Estimates for ideal, clean interfaces

ML-estimated r2SCAN+rVV10 gives the Ni (111)–Li$_{2}$O (110) interface (remark: this method failed a lab check: a work of adhesion's change between two substrates) a work of separation of 1.37 J/m².
ML-estimated r2SCAN+rVV10 predicts that F-43m BeS(100) on Aea2 Si2CN4(100) has a work of separation of 1.63 J/m².
ML-estimated r2SCAN+rVV10 gives YNbO$_{4}$ (010) [C2/c]/Ba$_{2}$ZrO$_{4}$ (110) [I4/mmm] a work of separation of 1.35 J/m².
ML-estimated r2SCAN+rVV10 gives Pm-3m Ti3InN(100) on P21/c Ag2SiS3(001) (remark: this method failed a lab check: work of separation) a work of separation of 1.83 J/m².